ML-HSE06+D3 gives AlZnAgHgTe4 [P-1] an estimated electronic band gap of 1.54 eV. ML-hybrid DFT (HSE06) predicts that AgLiMg2As2 [P4/nmm] has an estimated electronic band gap of 1.04 eV.